Estimated by a model fitted to DFT

crystal & case & method & remark & (−/0) thermodynamic transition level above the valence band edge [eV] \\
\hline
ferroelectric orthorhombic hafnium oxide & Ti$_\text{Hf}$-Cu$_\text{i}$ pair & ML-predicted HSE06 & shallow levels aren't counted & 4.96 \\